Estimated by a model fitted to DFT

{"formula": "LiTaO3", "case": "Br interstitial carrying total charge -1, rhombohedral", "xc": "ML-HSE06", "migration barrier [eV]": 1.16}
{"formula": "MgO", "sg": "Fm-3m", "case": "As interstitial in charge state 0, rock-salt", "xc": "ML-estimated HSE06", "diffusion barrier [eV]": 0.62}
{"formula": "wurtzite GaN", "case": "Lu_Ga–V_Ga complex in charge state -3", "xc": "ML-estimated HSE06", "migration barrier [eV]": 2.48}
{"formula": "zinc-blende ZnTe", "case": "interstitially diffusing Mo [+2]", "xc": "surrogate r2SCAN", "migration barrier [eV]": 1.03}
{"formula": "Cu2O", "sg": "Pn-3m", "case": "P interstitial in charge state -1, cuprite", "xc": "ML-predicted r2SCAN", "energy barrier for diffusion (excluding formation) [eV]": 0.81}
{"formula": "SiGe, ordered as zinc blende (the real alloy is random)", "case": "mobile interstitial Sr in the +2 charge state", "xc": "estimated r2SCAN", "long-range migration barrier [eV]": 1.62}
{"formula": "polar orthorhombic HfO2", "case": "interstitially diffusing Ru with charge +2", "xc": "estimated HSE06", "migration barrier [eV]": 3.26}
{"formula": "SnO2", "case": "N_i in charge state -1, rutile", "xc": "ML-predicted HSE06", "migration barrier [eV]": 1.59}
{"formula": "Al2O3", "sg": "R-3c", "case": "Sb in interstitial configuration carrying total charge 0, corundum", "xc": "ML-r2SCAN", "migration barrier [eV]": 1.6}
{"formula": "SiC", "sg": "F-43m", "case": "vanadium interstitial migration, 3C, q = +2", "xc": "ML-DFT-HSE06", "migration barrier [eV]": 2.51}
{"formula": "SrTiO3", "case": "F interstitial, q = -1, tetragonal", "xc": "ML-estimated r2SCAN", "migration energy [eV]": 1.05}
{"formula": "Sc2O3", "case": "diffusing S interstitials in charge state 0, bixbyite", "xc": "surrogate r2SCAN", "rate-limiting migration barrier [eV]": 1.37}